These calculated values have been blurred a little, so none is exact

[approximate DFT-HSE06] α-quartz SiO2 (P3221), B on Si's site next to Ge on Si's site: (+1/0) charge transition level above the VBM = 0.33 eV
[approximate DFT-HSE06] monoclinic HfO2, aluminum–niobium defect pair (AlHf–NbHf): (−1/−2) charge transition level above the VBM = 3.98 eV
[approximate DFT-HSE06] m-ZrO2, magnesium–titanium defect pair (MgZr–TiZr) (remark: the host may rearrange around Mg_Zr–Ti_Zr(+1)): (+1/0) charge transition level above the VBM = 0.69 eV
[approximate DFT-HSE06] α-Al2O3, nitrogen–copper defect pair (N_O–Cu_i) (remark: the host may rearrange around N_O–Cu_i(-2)): (0/−2) charge transition level above the VBM = 8.05 eV
[approximate DFT-HSE06] β-Ga2O3 (C2/m), N on O's site next to S on O's site: (+3/+1) charge transition level above the VBM = 0.95 eV
[approximate DFT-HSE06] Si, gold–indium defect pair (AuSi–InSi): (+1/0) charge transition level above the VBM = 0.59 eV
[approximate DFT-HSE06] 4H-SiC, fluorine–nitrogen defect pair (FC–NC) (remark: F_C–N_C(+4) may not be converged): (+4/+2) charge transition level above the VBM = 0.66 eV
[approximate DFT-HSE06] HfZrO4 (Pc), Ta on Hf's site next to interstitial O, an ordered alloy (remark: the host may rearrange around Ta_Hf–O_i(-4); some electrons of Ta_Hf–O_i(-4) may be the host's own; the host may rearrange around Ta_Hf–O_i(-7); Ta_Hf–O_i(-7) may not be converged; some electrons of Ta_Hf–O_i(-7) may be the host's own): (−4/−7) charge transition level above the VBM = 5.4 eV
[approximate DFT-HSE06] InGaZnO4 (P2/m), silicon–fluorine defect pair (Si_Ga–F_i), an ordered alloy (remark: Si_Ga–F_i(0) can rearrange into a lower defect; Si_Ga–F_i can rearrange into a lower defect): (+1/0) charge transition level above the VBM = 0.32 eV
[approximate DFT-HSE06] zinc-blende GaAs (F-43m), Be on Ga's site next to Si on As's site: (0/−1) charge transition level above the VBM = 0.22 eV
[approximate DFT-HSE06] wurtzite GaN (P63mc), interstitial N next to interstitial N (remark: at or just beyond a band edge in HSE06): (0/−1) charge transition level above the VBM = 2.93 eV
[approximate DFT-HSE06] AlN, boron–silicon defect pair (BAl–SiAl): (+2/+1) charge transition level above the VBM = -0.56 eV
[approximate DFT-HSE06] cubic Y2O3 (Ia-3), Si on Y's site next to Zr on Y's site: (+2/0) charge transition level above the VBM = 4.81 eV
[approximate DFT-HSE06] AlAs, oxygen–oxygen defect pair (OAs–OAs) (remark: the host may rearrange around O_As–O_As(0); the host may rearrange around O_As–O_As(-2)): (0/−2) charge transition level above the VBM = 1.8 eV
[approximate DFT-HSE06] zircon-type HfSiO4, lanthanum–titanium defect pair (LaHf–TiHf): (+2/+1) charge transition level above the VBM = -0.06 eV
[approximate DFT-HSE06] ZrSiO4 (I41/amd), vacancy of O next to a vacancy of Si (remark: v_O–v_Si(+2) can rearrange into a lower defect; the host may rearrange around v_O–v_Si(+2); the host may rearrange around v_O–v_Si(+1); v_O–v_Si can rearrange into a lower defect): (+2/+1) charge transition level above the VBM = 1.48 eV